Machine-learning estimates, not calculations

Calculations on P63/mmc rhenium (0001) grown on I4/mcm pentavanadium trisilicide (100) with ML-estimated r2SCAN+rVV10 yield a work of separation of 5.1 J/m².

Calculations on Fd-3m MgCu2(100) on I4/mmm In(110) with ML-estimated r2SCAN+rVV10 yield a work of separation of 2.12 J/m².